Estimates from a network trained on simulations for materials that may not exist:

crystal, symmetry, theory, hole eff. mass [m₀]
Gd6CrO12, R-3, ML-DFT (r2SCAN), 4.1